## MgZn7O8 (Cm), Al on Mg's site, in the growth that favours it most
ML-r2SCAN with HSE06 band edges results
remark: further charges may be stable
midgap formation energy: -1.13 eV

## MgAl$_2$C$_2$ (P$\bar{3}$m1), Ni$_{\mathrm{Mg}}$, at the chemical potential limit most favorable to the defect
ML-r2SCAN with HSE06 band edges results
remark: further charges may be stable
midgap formation energy: 2.28 eV

## Y$_2$Sc$_4$Te$_3$S$_6$ (P6$_3$cm), P$_{\mathrm{S}}$, at the chemical potential limit most favorable to the defect
ML-r2SCAN with HSE06 band edges results
remark: further charges may be stable
midgap formation energy: 0.81 eV

## CaU$_2$O$_2$Cl$_{10}$ (P$\bar{1}$), v$_{\mathrm{O}}$, at the chemical potential limit most favorable to the defect
ML-r2SCAN with HSE06 band edges results
remark: further charges may be stable
midgap formation energy: 0.77 eV

## PbBe$_2$BPO$_7$ (Pc), Be$_{\mathrm{Pb}}$, at the chemical potential limit most favorable to the defect
ML-r2SCAN with HSE06 band edges results
remark: further charges may be stable
midgap formation energy: 2.10 eV

## Cu$_2$BeSiS$_4$ (I$\bar{4}$2m), Hg$_{\mathrm{i}}$, at the chemical potential limit most favorable to the defect
ML-r2SCAN with HSE06 band edges results
remark: further charges may be stable
midgap formation energy: 3.81 eV

## CuZnGaSe$_3$ (Cm), Zn$_{\mathrm{Ga}}$, at the chemical potential limit most favorable to the defect
ML-r2SCAN with HSE06 band edges results
remark: further charges may be stable
midgap formation energy: -0.13 eV

## Sc$_2$S$_3$ (Fddd), Be$_{\mathrm{Sc}}$
an ML model of the study of a defect (r2SCAN, against HSE06's band edges) results
remark: further charges may be stable
E$_f$(defect) at E$_F$ = (E$_V$ + E$_C$)/2 for the most favorable chemical potentials: 1.18 eV

## Hg$_2$Ge$_2$AsP$_3$ (C2), H$_{\mathrm{i}}$
an ML model of the study of a defect (r2SCAN, against HSE06's band edges) results
remark: further charges may be stable
E$_f$(defect) at E$_F$ = (E$_V$ + E$_C$)/2 for the most favorable chemical potentials: 1.01 eV

## Ba$_2$MgWO$_6$ (I4/m), W$_{\mathrm{Mg}}$, at the chemical potential limit most favorable to the defect
ML-r2SCAN with HSE06 band edges results
remark: further charges may be stable
midgap formation energy: -2.54 eV

## Ba$_2$B$_4$Se$_{13}$ (P2$_1$/c), As$_{\mathrm{Se}}$, at the chemical potential limit most favorable to the defect
ML-r2SCAN with HSE06 band edges results
remark: further charges may be stable
midgap formation energy: 0.96 eV

## KAg2F4 (C2/c), Ag vacancy, in the growth that favours it most
ML-r2SCAN with HSE06 band edges results
remark: further charges may be stable
midgap formation energy: 0.64 eV

## Hg$_2$As$_2$Se$_6$ (R$\bar{3}$), Sb$_{\mathrm{Se}}$, at the chemical potential limit most favorable to the defect
ML-r2SCAN+rVV10 with HSE06 band edges results
remark: further charges may be stable
midgap formation energy: 1.52 eV

## double perovskite Ca$_3$TeO$_6$, Br$_{\mathrm{i}}$, at the chemical potential limit most favorable to the defect
ML-r2SCAN with HSE06 band edges results
remark: further charges may be stable
midgap formation energy: 6.16 eV

## Be$_3$PoTe$_2$ (P3m1), Ta$_{\mathrm{Po}}$, at the chemical potential limit most favorable to the defect
ML-r2SCAN+rVV10 with HSE06 band edges results
remark: further charges may be stable
midgap formation energy: 3.22 eV

## GaAs (F$\bar{4}$3m), C$_{\mathrm{As}}$, at the chemical potential limit most favorable to the defect
ML-r2SCAN with HSE06 band edges results
remark: further charges may be stable
midgap formation energy: 1.46 eV

## CsK$_2$Au$_3$Sb$_2$ (R$\bar{3}$m), H$_{\mathrm{i}}$
an ML model of the study of a defect (r2SCAN+rVV10, against HSE06's band edges) results
remark: further charges may be stable
E$_f$(defect) at E$_F$ = (E$_V$ + E$_C$)/2 for the most favorable chemical potentials: 1.47 eV

## CaAl2Se4 (Fddd), Al vacancy, in the growth that favours it most
ML-r2SCAN with HSE06 band edges results
remark: further charges may be stable
midgap formation energy: 1.34 eV

## NaAg$_2$Al$_3$Sb$_2$Te$_2$Br$_2$ (P$\bar{4}$m2), v$_{\mathrm{Te}}$
an ML model of the study of a defect (r2SCAN+rVV10, against HSE06's band edges) results
remark: further charges may be stable
E$_f$(defect) at E$_F$ = (E$_V$ + E$_C$)/2 for the most favorable chemical potentials: 2.09 eV

## magnesium boron nitride (Mg₃BN₃) (P4/mmm), Cu-for-B substitution, under the most favorable growth conditions for the defect
ML-r2SCAN with HSE06 band edges results
remark: further charges may be stable
midgap formation energy: 2.15 eV

## KNaTe (Pnma), Mg$_{\mathrm{Na}}$, at the chemical potential limit most favorable to the defect
ML-r2SCAN+rVV10 with HSE06 band edges results
remark: further charges may be stable
midgap formation energy: -0.25 eV

## normal spinel MgIn$_2$S$_4$, Cr$_{\mathrm{Mg}}$, at the chemical potential limit most favorable to the defect
ML-r2SCAN with HSE06 band edges results
remark: further charges may be stable
midgap formation energy: 0.73 eV

## ZnSiAsP (Cc), Li$_{\mathrm{i}}$, at the chemical potential limit most favorable to the defect
ML-r2SCAN with HSE06 band edges results
remark: further charges may be stable
midgap formation energy: 0.90 eV

## LaGa26As27 (F-43m), La vacancy, in the growth that favours it most
ML-r2SCAN+rVV10 with HSE06 band edges results
remark: further charges may be stable
midgap formation energy: 1.88 eV

## CdZn3Se4 (P-43m), interstitial H
an ML model of the study of a defect (r2SCAN, against HSE06's band edges) results
remark: further charges may be stable
E$_f$(defect) at E$_F$ = (E$_V$ + E$_C$)/2 for the most favorable chemical potentials: 1.76 eV

## ZnAl2S4 (Fd-3m), Co on Al's site, in the growth that favours it most
ML-r2SCAN with HSE06 band edges results
remark: further charges may be stable
midgap formation energy: 0.77 eV

## BeGeN$_2$ (Pmc2$_1$), B$_{\mathrm{Ge}}$
an ML model of the study of a defect (r2SCAN, against HSE06's band edges, with one trapped carrier's self-interaction removed) results
remark: further charges may be stable
E$_f$(defect) at E$_F$ = (E$_V$ + E$_C$)/2 for the most favorable chemical potentials: 1.21 eV

## ordered Sr$_{0.75}$Ca$_{0.25}$O (Cmmm), La$_{\mathrm{Sr}}$, at the chemical potential limit most favorable to the defect
ML-r2SCAN with HSE06 band edges results
remark: further charges may be stable
midgap formation energy: -1.66 eV

## ZnIn2SnP4 (I-42m), Cu on In's site
an ML model of the study of a defect (r2SCAN, against HSE06's band edges) results
remark: further charges may be stable
E$_f$(defect) at E$_F$ = (E$_V$ + E$_C$)/2 for the most favorable chemical potentials: 1.33 eV

## YB$_3$O$_6$ (Ibam), Nb$_{\mathrm{Y}}$, at the chemical potential limit most favorable to the defect
ML-r2SCAN with HSE06 band edges results
remark: further charges may be stable
midgap formation energy: 2.14 eV

## YGa$_2$BiS$_4$ (P3m1), v$_{\mathrm{Ga}}$
an ML model of the study of a defect (r2SCAN, against HSE06's band edges) results
remark: further charges may be stable
E$_f$(defect) at E$_F$ = (E$_V$ + E$_C$)/2 for the most favorable chemical potentials: 1.26 eV

## Bi$_4$Ta$_2$O$_{11}$ (P$\bar{1}$), Sn$_{\mathrm{Bi}}$, at the chemical potential limit most favorable to the defect
ML-r2SCAN with HSE06 band edges results
remark: further charges may be stable
midgap formation energy: 1.24 eV